I41/amd YSi2(001) on P63/mmc BN(0001) by ML-r²SCAN+rVV10 with HSE06 band edges (remark: this method failed a lab check) -> electron barrier 2.9 eV
Fm-3m Li2S(110) on R-3m B6As(0001) by ML-r²SCAN+rVV10 (remark: this method failed a lab check) -> work of separation 1.6 J/m²
Be in Im-3m, dilute Nb dopant by ML-DFT-r2SCAN -> heat of solution from its element 0.9 eV
amorphous SiO2/HfO2 with an oxide layer of Cs, at 3.6×10¹⁴ cations/cm² by ML-DFT-r2SCAN (remark: a learned potential made the glass; this method failed a lab check; the HfO2 is largely crystalline) -> threshold shift -2.19 V